{"formula": "trigonal ordered YSb0.4P0.6Pd", "sg": "P-31m", "case": "interchange of one Y atom and one Pd atom, charge: 0", "xc": "ML-r²SCAN", "E_f (close antisite pair) [eV]": 3.10}
{"formula": "trigonal V2MgAg2BaO8", "sg": "P-3", "case": "H at an interstitial site", "xc": "ML-r2SCAN with HSE06 band edges", "remark": "further charges may be stable", "(+/0) charge transition level above the VBM [eV]": 2.92}